compound & space group & method & remark & band gap pressure coefficient [meV/GPa] \\
\hline
C₄H₄AgF₄N₂MoO & No. 64 & ML-r2SCAN+rVV10 & - & -69 \\
Au₂KCsSe₂ & No. 38 & ML-r2SCAN+rVV10 & - & -45 \\
V₂PbS₆ & No. 87 & ML-r2SCAN+rVV10 & - & -43 \\
Pt(NO₃)₂ (platinum dinitrate) & No. 14 & ML-r2SCAN+rVV10 & - & -32 \\
ZnSrS₂ & No. 62 & ML-r2SCAN+rVV10 & - & -49 \\
Sr₄As₂O & No. 64 & ML-r2SCAN+rVV10 & - & -20 \\
CuIn₂Al₁₃S₂₂ & No. 42 & ML-r2SCAN meta-GGA & - & 18 \\
Mn₃CaS₅ & No. 11 & ML-r2SCAN+U & - & -19 \\
NaCaYMoO6 & P21 & ML-r2SCAN meta-GGA & - & 12 \\
AuLaTeSe & No. 166 & ML-r2SCAN+rVV10 & - & -8 \\
Ba₂Se₃S₈ & No. 2 & ML-r2SCAN meta-GGA & - & -73 \\
BeOHBr & No. 62 & ML-r2SCAN meta-GGA & - & 124 \\
Sc2WN4 & P2/c & ML-r2SCAN meta-GGA & - & -7 \\
KB₃O₅N₄H & No. 2 & ML-r2SCAN meta-GGA & - & -1 \\
C₆H₃Li₂Cl₃O₇ & No. 4 & ML-r2SCAN+rVV10 & - & -29 \\
C₇H₁₃N₃O₃ & No. 4 & ML-r2SCAN+rVV10 & - & -56 \\
PbTa₂BaSO₆ & No. 12 & ML-r2SCAN+rVV10 & - & -17 \\
Ga₂Cs₃F₉ & No. 194 & ML-r2SCAN meta-GGA & - & 101 \\
BeMnSe₂O₈ & No. 119 & ML-r2SCAN+U & - & -65 \\
MnMgTiP₃O₁₂ & No. 161 & ML-r2SCAN meta-GGA & - & 1 \\
Pt₃Fe₂Ga₄Ho₁₈O₂₄ & No. 166 & ML-r2SCAN meta-GGA & 4f levels left out & 5 \\
CuSrBaH₆O₆ & No. 14 & ML-r2SCAN meta-GGA & - & -4 \\
ZnBaOTe & No. 156 & ML-r2SCAN+rVV10 & - & 69 \\
ThMn4Te3Pb2O12 & C2/m & ML-r2SCAN+rVV10 & - & -88 \\
W₃ZrCs₂O₁₂ & No. 5 & ML-r2SCAN+rVV10 & - & 19 \\
Hf₂PbBa₂O₇ & No. 129 & ML-r2SCAN meta-GGA & - & 2 \\
Hf₁₅CaO₃₁ & No. 15 & ML-r2SCAN meta-GGA & - & 1 \\
MgI2 & P-3m1 & ML-r2SCAN+rVV10 & - & -106 \\
NbGaCaO₅ & No. 44 & ML-r2SCAN meta-GGA & - & 8 \\
C8H22Ga2F2N2O8P2 & P-1 & ML-r2SCAN+rVV10 & - & 134 \\
AgRaF₄ & No. 140 & ML-r2SCAN meta-GGA & - & 0 \\